Estimated by a model fitted to DFT

tetragonal VNi₃ (001) grown on orthorhombic AlInN₂ (110) [wurtzite (10-10)] was studied in estimated r²SCAN+rVV10 (remark: this method failed a lab check: work of separation), where its work of separation equals 2.87 J/m².